Within ML-r²SCAN, La$_3$In$_7$Ni$_6$Ge$_3$Ir$_4$ (space group Pmmm, no. 47) is found to have a G-modulus of 56 GPa.

Within ML-r²SCAN, Sc$_2$Mg$_3$Co$_3$ (space group R$\bar{3}$m, no. 166) is found to have a r2SCAN plasma frequency of 2.6 eV.

Within ML-r²SCAN, SrSeF$_6$ (space group R$\bar{3}$m, no. 166) is found to have an estimated band gap of 4.3 eV.

Within ML-r2SCAN+rVV10 with HSE06 band edges, cubic GaSb(110)/tetragonal LaOBr(001) is found to have a valence band offset of GaSb with respect to LaOBr of 3.1 eV.

Within ML-r²SCAN, amorphous Hf83S13Nb4 oxide (remark: a learned potential made the glass) is found to have a dielectric constant κ (static) of 17.

Within ML-r2SCAN+rVV10, the (101) surface of Cr2SiOSe4 (space group Pmma) is found to have a surface energy of 0.5 J/m^2.

Within ML-r2SCAN+rVV10, Ce(111) on BAs(110) (zinc blende structure) (remark: this method failed a lab check) is found to have a W$_{sep}$ of 2.7 J/m^2.

Within ML-r²SCAN, Na$_2$TiN$_2$ (space group P6$_3$, no. 173) is found to have a ΔH$_f$ of -0.9 eV atom⁻¹.

the Pb(001)/WSi$_2$(001) interface was studied in ML-r2SCAN+rVV10 (remark: this method failed a lab check), where its W$_{sep}$ equals 1.4 J/m^2.

C12H14N2O2S2 (space group Pmc21) was studied in ML-HSE, where its estimated band gap equals 4.2 eV.

Within ML-r2SCAN with HSE06 band edges, the GaN(0001)/Nb$_3$Os interface (remark: this method failed a lab check) is found to have an n-type Schottky barrier height of 0.7 eV.

Within ML-r2SCAN+rVV10, a (211)-oriented AsOClF$_2$ surface (space group Pnma, no. 62) is found to have a surface energy of 0.1 J/m^2.

GdAgTi$_2$O$_6$ (space group Pmn2$_1$, no. 31) was studied in ML-r²SCAN, where its static dielectric constant equals 97.

Within ML-r²SCAN, a (021)-oriented LiOH surface (space group Cmc2$_1$, no. 36) (from the bulk band edges) is found to have an ionisation energy of 5.6 eV.

Ca2SiSe4 (space group Pnma) was studied in ML-r2SCAN+rVV10, where its estimated band gap equals 2.9 eV.

The (021) surface of Mn3Pd5 (space group Cmmm) was studied in ML-r²SCAN, where its WF equals 4.3 eV.

Within ML-r2SCAN with HSE06's shift, amorphous Te71Hf29 oxide (remark: a learned potential made the glass; this method failed a lab check) is found to have an estimated Tauc band gap of 3.7 eV.

Within ML-r²SCAN, TaTl deposited on amorphous SiO$_2$ (remark: a learned potential made the glass; this method failed a lab check) is found to have an effective workfunction Φ$_{eff}$ of 3.9 eV.

Within ML-r2SCAN with hybrid band edges, the Ge–amorphous Ta$_{0.7}$Mg$_{0.3}$O$_{2.05}$ interface (remark: a learned potential made the glass; this method failed a lab check) is found to have a conduction band discontinuity (barrier for electrons) of 2.1 eV.

a (30$\bar{3}$1)-oriented AlHf$_3$N$_5$ surface (space group P6$_3$/mmc, no. 194) was studied in ML-r²SCAN, where its surface energy equals 1.4 J/m^2.

CsCuSeO4 (space group Imma) was studied in ML-r²SCAN, where its ΔH$_f$ equals -1.0 eV atom⁻¹.

Within ML-r²SCAN, crystalline Mo3AlC4 on amorphous HfO2 with 2 O/nm² between them (remark: a learned potential made the glass) is found to have a work of separation with slabs frozen at the interface geometry of 3.0 J/m^2.

Cs2In2Si4Ir2Se9 (space group P21/m) was studied in ML-HSEsol, where its static dielectric constant equals 11.

LaHfSnAsO$_8$ (space group P312, no. 149) was studied in ML-r2SCAN+rVV10, where its G-modulus equals 61 GPa.